Estimates, from a fitted model

Columns: ML-estimated band gap [eV]; ML-estimated Debye characteristic temperature [K]; ML-estimated enthalpy of formation [eV/at.]; ML-estimated shear modulus [GPa]
In₀.₀₉Ga₀.₉₁As₀.₈P₀.₂: 1.57 338 -0.42 44.3
LiEuSe₂: 1.44 222 -1.79 21.8
LiHoTe₂: 1.83 200 -1.46 21.4
ordered Zn₀.₅Cd₀.₂₅Mg₀.₂₅Te: 2.18 196 -0.67 17.5
CuCd₂AlS₄ (#121): 2.38 273 -0.88 24.5
GdZnPr5O10: 4.60 371 -3.50 57
Hf1.2Sn0.8O3Te: 1.46 265 -2.42 36.3
Y₀.₉₅Yb₀.₀₅Bi₂ClO₄: 2.43 296 -2.20 37.3